Predictions of a model fitted to DFT for known or invented materials (not simulated directly).

ML-r2SCAN predicts that Ba4Ge2SbPd12Au in P1, #1 has a plasma frequency of 2.3 eV. ML-r2SCAN gives Ra3CeZr2Al6O18 in P4/nbm, #125 an electronic permittivity by r2SCAN of 3.8. ML-r2SCAN gives Li5NbO5 in C2/c, #15 a static dielectric constant of 14. ML-r²SCAN+rVV10 gives monolayer MoTe2 on AuAl2(111) a unrelaxed work of separation of 0.6 J/m². ML-r2SCAN gives Ca3Mn3NbNi4 in Immm an estimated band gap of 0.0 eV. ML-HSE06 predicts that Zn(Al) in hibonite (calcium hexaaluminate) (remark: further charges may be stable) has a transition level above valence band (0/-1) of 0.7 eV. ML-r²SCAN+rVV10 with HSE06 band edges gives W(Sb) in BiSb7Te12 in C2/m, #12 (remark: further charges may be stable) a transition level above valence band (0/-1) of 0.3 eV. ML-HSE06 gives a (001)-oriented Rb2PbO3 surface in Pnma, #62 (from the bulk band edges) an ionization energy of 5.3 eV. ML-r²SCAN with HSE06 band edges gives H(i) in Nb2Pd3Se8 in Pbam, #55 (in the growth limit that most favours this defect) (remark: further charges may be stable) a formation energy with Fermi level in mid gap of 1.1 eV. ML-r2SCAN gives neutral Vac(O) in Cs3GaO3 in P21/c, #14 (O-rich) a formation energy of 4.3 eV. ML-HSE06 + spin-orbit coupling predicts that the Zn0.8125Cd0.1875Se0.3125Te0.6875–Al0.0625Ga0.9375As0.3125Sb0.6875 heterointerface, coherently strained to (001)-oriented AlAs0.25Sb0.75 (remark: this method failed a lab check) has a hole barrier from the first layer into the second of -0.7 eV. ML-r2SCAN predicts that LiAlTi2O6 in R3 has a bulk modulus of 182 GPa. ML-HSE06 gives Sr4InNpO8 in Cmmm, #65 an electronic permittivity of 3.6. ML-r2SCAN gives FeO4P4 in I212121, #24 (temperature: 300) a mean lattice thermal conductivity with one isotope of each element at 300 K by the Boltzmann equation in r2SCAN of 3.2 W/(m K). ML-r²SCAN+rVV10 gives pseudobrookite-structured Ta3N5(110) covered by Ni(111) (remark: this method failed a lab check) a work of separation of 2.2 J/m². ML-r²SCAN+rVV10 gives Ho(0001) on BeTe(110) (remark: this method failed a lab check) a work of separation of 1.6 J/m².